ML estimates for real and hypothetical materials:

| Formula | Method | Remark | Result |
|---|---|---|---|
| Si0.0625Ge0.9375/In0.0625Al0.9375As on InAs(001) | ML-HSE06 + spin-orbit coupling | this method failed a lab check | barrier height for holes going from Si0.0625Ge0.9375 to In0.0625Al0.9375As 0.97 eV |
| junction between In0.25Al0.75Sb and In0.375Al0.4375Ga0.1875As0.4375Sb0.5625 (substrate: InAs(001)) | ML-HSE06 + spin-orbit coupling | this method failed a lab check | barrier height for holes going from In0.25Al0.75Sb to In0.375Al0.4375Ga0.1875As0.4375Sb0.5625 0.20 eV |